Estimates, from a fitted model

Columns: ML-estimated direct band-gap energy [electron volts]; ML-estimated band gap [electronvolts]; ML-estimated formation enthalpy [eV atom⁻¹]
La6MoO12 (R-3, #148) is 3.63 3.07 -3.45
In0.94Ga0.06Se is 1.48 1.33 -0.61
Sn0.99In0.01S is 1.29 1.10 -0.53
Zr0.97Se1.9Te0.1 is 1.25 0.93 -1.48
RbCaPS4 is 3.87 3.76 -1.34
SrHoCuS3 is 2.66 2.51 -1.92
BiSe0.23S0.77I is 1.51 1.42 -0.39
Mn0.05Sr0.95Te is 2.84 3.26 -1.89